Throughout this document, values are a machine-learned model's estimates of what the named functional would produce, not calculations or measurements. Some random noise has been added.

The table lists the ML-HSE06 pair stabilization energy (energy saved by combining two neutral defects into a neutral complex) for a complex of the Cl_i defect and a vacancy left by a missing O atom at nearest-neighbour separation in rutile TiO2 as 6.3 eV.
With ML-HSE06, the pair binding energy (energy of the isolated neutral defects minus that of the neutral pair) for the Cd_In substitutional defect next to substitutional Sn on the In site in zinc-blende InP is about 1.8 eV.
Evaluating the neutral-state binding energy for the nearest-neighbour pair of W substituting for Ce and the Ru_i defect in CeO2 (Fm-3m) with ML-HSE06 gives 1.9 eV.
The predicted dopant segregation energy (best interface site relative to the semiconductor interior, negative if the interface is preferred) for an interstitial Ta atom at the interface that Si(111) forms with Ti3Pt5 (remark: an idealized interface), using ML-r2SCAN, is -2.0 eV.
If you need the pairwise binding energy for B occupying one La site with substitutional Be on the La site as its nearest neighbour in La2O3 (remark: all defects neutral), ML-HSE06 gives 0.5 eV.
We consider a cluster of one Ge and one As substituted next to a vacancy in silicon, for which the ML-HSE06 full dissociation energy (cost of separating the cluster into a vacancy and individual dopants, all neutral) is 2.3 eV.
For reference, the ML-r2SCAN work of adhesion (energy per area to part the interface into relaxed surfaces, leaving the impurity where the energy is lower) for the Ni(111)/ZrO2(101) (tetragonal zirconia structure) junction incorporating Cl at 0.56 monolayer coverage (remark: not checked against measurements) is about 0.2 J/m².
Note on Ni at a site normally held by Si directly beside the B_i defect in silicon: association energy (energy released on pairing, with all species neutral) with ML-HSE06 is 3.67 eV.
Entry for an extra B atom between lattice sites at the junction of BeAu and Si(111) (remark: an idealized interface): ML-r2SCAN best-site segregation energy = -2.5 eV.
The predicted binding energy of the added interstitial for silicon containing an extra Fe atom between lattice sites attached to a vacancy decorated with two P on adjacent substitutional sites (remark: all defects neutral), using ML-HSE06, is about 3.4 eV.
With ML-HSE06, the defect-defect binding energy for the first-neighbour pair formed by the C interstitial and Cl at an interstitial site in wurtzite AlN (remark: all defects neutral) is about 2.6 eV.
The ML-r2SCAN number for the segregation energy per dopant atom of interstitial S at the ScGe (CrB type)/Si(001) interface (remark: an idealized interface) is -3.06 eV.
ML-r2SCAN predicts the work of separation (relaxed, with the impurity staying on whichever surface gives the lower energy) for Y(0001) bonded to HfC(001) (rock salt structure) with 1.22 ML of H in between (remark: not checked against measurements) to be 2.3 J/m².
Method: ML-r2SCAN; property: interfacial work of separation; structure: the Pd(001)/Y2O3(110) (bixbyite structure) interface after the addition of O at an areal density of 2.5 nm^-2 (remark: not checked against measurements); value: about 1.20 J/m².
Evaluating the association energy (energy released on pairing, with all species neutral) for C at an interstitial site and Ru occupying one Cd site in adjacent positions in the zinc-blende CdTe lattice with ML-HSE06 gives about 3.6 eV.
In this work, the binding energy (cost of moving the two defects far apart, all species neutral) for H occupying one Se site paired with an adsorbed Au atom at nearest-neighbour distance in monolayer MoSe2 at the ML-HSE06 level is 1.5 eV.
With the ML-HSE06 functional, the neutral-state binding energy for the Zr_i defect paired with one Sc atom in place of a host Ge atom at nearest-neighbour distance in SiGe, ordered as zinc blende (the real alloy is random) works out to 2.2 eV.
